RbAgBeCl₄ (space group Cmcm) by ML-HSE → predicted band gap with SOC 4.76 eV
TaCo₃Ga₂ (space group P4/mmm) by ML-r²SCAN → predicted band gap with SOC 0.00 eV
ScNiGeTe8Au (space group P-3) by ML-r2SCAN+rVV10 → predicted band gap with SOC 0.00 eV
NiCu5In6 (space group Immm) by ML-r²SCAN → predicted band gap with SOC 0.00 eV
Ag₂MgGeS₄ (space group Pmn2₁) by ML-HSE → predicted band gap with SOC 2.27 eV
Ag2Al2TeSe3 (space group C2) by ML-r²SCAN → predicted band gap with SOC 1.67 eV
rock-salt RaO by ML-HSE → predicted band gap with SOC 2.91 eV
CaGa₂Ge₂As₂ (space group R3̄m) by ML-HSE → predicted band gap with SOC 0.23 eV
VCrRu₂ (space group P4/mmm) by ML-r²SCAN → predicted band gap with SOC 0.00 eV
ZrReGaC (space group P6̄m2) by ML-r²SCAN → predicted band gap with SOC 0.00 eV
Na4CuAgBi2 (space group C2/m) by ML-HSE → predicted band gap with SOC 0.68 eV
Ir2ZrGe (space group Imma) by ML-r²SCAN → predicted band gap with SOC 0.00 eV
Hf₆AuSn (space group Pm3̄) by ML-r²SCAN → predicted band gap with SOC 0.00 eV
Fr2Al2Bi2O7 (space group P2221) by ML-r²SCAN → predicted band gap with SOC 3.56 eV
Au4MgGe2Sb (space group I4/mmm) by ML-r²SCAN → predicted band gap with SOC 0.00 eV
Pd5Rh5Ga2 (space group C2/m) by ML-r²SCAN → predicted band gap with SOC 0.00 eV
Mg₆AuGa₅ (space group Cm) by ML-r²SCAN → predicted band gap with SOC 0.00 eV
Nd₃U₄Tl₈ZnO₃₂ (space group P2₁2₁2₁) by ML-r²SCAN (remark: 4f levels left out) → predicted band gap with SOC 0.28 eV
BaSr₃Ca₄Ge₄ (space group Fm3̄m) by ML-HSE → predicted band gap with SOC 0.74 eV
AgCrHfSe₄ (space group Imma) by ML-r²SCAN → predicted band gap with SOC 0.60 eV
Fe13BPt4Rh4 (space group P-3m1) by ML-r²SCAN → predicted band gap with SOC 0.00 eV
LuBiO₃ (space group R3c) by ML-B3LYP → predicted band gap with SOC 4.15 eV
La₂Ir₄AgGe₃ (space group P4̄m2) by ML-r²SCAN → predicted band gap with SOC 0.00 eV
Fr3AuCl2 (space group I4/mmm) by ML-HSE → predicted band gap with SOC 3.29 eV
AgTa₂F₁₂ (space group P1̄) by ML-HSE → predicted band gap with SOC 3.39 eV
Zn₃Al₂Se₆ (space group C2) by ML-HSE → predicted band gap with SOC 2.79 eV
Ba₃Bi₄O₁₂ (space group Im3̄) by ML-r²SCAN → predicted band gap with SOC 0.00 eV
UCsPa2S5 (space group I4/mcm) by ML-r²SCAN → predicted band gap with SOC 0.00 eV
Sc2GeSb (space group Cmcm) by ML-r2SCAN+rVV10 → predicted band gap with SOC 0.00 eV
Mn₄AuGaNi₂ (space group Fmm2) by ML-r²SCAN → predicted band gap with SOC 0.00 eV
ScTiTaO₆ (space group R3̄) by ML-HSE → predicted band gap with SOC 4.65 eV
BaRhPtGe₂ (space group I4̄m2) by ML-r²SCAN → predicted band gap with SOC 0.00 eV